Estimated by a model fitted to DFT

Crystal & Symmetry & System & Functional & Result \\
\hline
GaN (gallium nitride) & - & As incorporated on the N sublattice complexed with F incorporated on the N sublattice (AsN–FN) & surrogate hybrid DFT (HSE06) & binding energy of the complex (energy cost of separating the pair) for neutral pair from neutral constituents 0.84 eV \\
2H-tungsten diselenide & - & O incorporated on the Se sublattice complexed with Sn incorporated on the W sublattice (OSe–SnW) & estimated hybrid DFT (HSE06) & binding energy of the complex (energy cost of separating the pair) for O_{Se}⁰ + Sn_{W}²⁻ -> (O_{Se}–Sn_{W})²⁻ 0.3 eV \\
InGaZnO4 & P2/m & In on Ga's site next to La on Ga's site, an ordered alloy & ML-hybrid DFT (HSE06) & binding energy of the complex (energy cost of separating the pair) for Fermi energy at the conduction band edge 0.02 eV \\
monoclinic hafnium oxide & - & Sn incorporated on the Hf sublattice complexed with Fe at an interstitial site (Sn_{Hf}–Feᵢ) & ML-estimated hybrid DFT (HSE06) & binding energy of the complex (energy cost of separating the pair) for neutral pair from neutral constituents 0.24 eV \\
InP (indium phosphide) & - & Ge incorporated on the In sublattice complexed with O at an interstitial site (Ge_{In}–Oᵢ) & estimated hybrid DFT (HSE06) & binding energy of the complex (energy cost of separating the pair) for neutral pair from neutral constituents 0.23 eV \\
ZnO (zinc oxide) & - & Cd incorporated on the Zn sublattice complexed with In incorporated on the Zn sublattice (CdZn–InZn) & surrogate hybrid DFT (HSE06) & binding energy of the complex (energy cost of separating the pair) for Cd_{Zn}⁰ + In_{Zn}⁺ -> (Cd_{Zn}–In_{Zn})⁺ 0.04 eV \\
bixbyite In2O3 & Ia-3 & Be on In's site next to Ni on In's site & ML-hybrid DFT (HSE06) & binding energy of the complex (energy cost of separating the pair) for Be_{In}⁰ + Ni_{In}⁰ -> (Be_{In}–Ni_{In})⁰ 0.69 eV \\
tetragonal germanium dioxide & - & Li incorporated on the Ge sublattice complexed with Mg incorporated on the Ge sublattice (LiGe–MgGe) & ML-hybrid DFT (HSE06) & binding energy of the complex (energy cost of separating the pair) for Li_{Ge}⁻ + Mg_{Ge}²⁻ -> (Li_{Ge}–Mg_{Ge})³⁻ 0.07 eV \\
2H-molybdenum disulfide & - & Be incorporated on the Mo sublattice complexed with P incorporated on the Mo sublattice (BeMo–PMo) & surrogate hybrid DFT (HSE06) & binding energy of the complex (energy cost of separating the pair) for Be_{Mo}⁰ + P_{Mo}⁰ -> (Be_{Mo}–P_{Mo})⁰ 0.68 eV \\
cubic yttrium oxide & - & I incorporated on the O sublattice complexed with H at an interstitial site (I_{O}–Hᵢ) & surrogate hybrid DFT (HSE06) & binding energy of the complex (energy cost of separating the pair) for I_{O}²⁺ + Hᵢ⁺ -> (I_{O}–Hᵢ)³⁺ -0.28 eV \\
α-Al2O3 & R-3c & Ca on Al's site next to Se on O's site & ML-estimated hybrid DFT (HSE06) & binding energy of the complex (energy cost of separating the pair) for Ca_{Al}⁻ + Se_{O}⁰ -> (Ca_{Al}–Se_{O})⁻ 0.16 eV \\
monoclinic ZrO2 & P21/c & interstitial Cr next to interstitial Cu & ML-predicted hybrid DFT (HSE06) & binding energy of the complex (energy cost of separating the pair) for Fermi level at the host's own trapped hole's level -1.11 eV \\
GaP (gallium phosphide) & - & Ge incorporated on the Ga sublattice complexed with K at an interstitial site (Ge_{Ga}–Kᵢ) & estimated hybrid DFT (HSE06) & binding energy of the complex (energy cost of separating the pair) for Ge_{Ga}⁺ + Kᵢ⁺ + 2 e⁻ -> (Ge_{Ga}–Kᵢ)⁰ 0 eV \\
AlN (aluminum nitride) & - & Fe incorporated on the Al sublattice complexed with Sc incorporated on the Al sublattice (FeAl–ScAl) & surrogate hybrid DFT (HSE06) & binding energy of the complex (energy cost of separating the pair) for Fe_{Al}⁰ + Sc_{Al}⁰ -> (Fe_{Al}–Sc_{Al})⁰ 0.05 eV \\
zircon-type hafnium silicate & - & Mn incorporated on the Si sublattice complexed with Zr incorporated on the Si sublattice (MnSi–ZrSi) & surrogate hybrid DFT (HSE06) & binding energy of the complex (energy cost of separating the pair) for Fermi energy at the valence band edge -0.17 eV \\
HfZrO₄ (HZO) & Pc & S incorporated on the O sublattice complexed with Ta incorporated on the Hf sublattice (SO–TaHf), alloy in an ordered configuration & ML-estimated hybrid DFT (HSE06) & binding energy of the complex (energy cost of separating the pair) for S_{O}⁰ + Ta_{Hf}⁴⁻ -> (S_{O}–Ta_{Hf})⁴⁻ 0.98 eV \\